Estimated by a model fitted to DFT

We ran ML-estimated HSE06 on the Mg_Si-Sr_Si pair in 4H-SiC and found that its binding energy for E_F pinned at the valence band's top is 0.51 eV.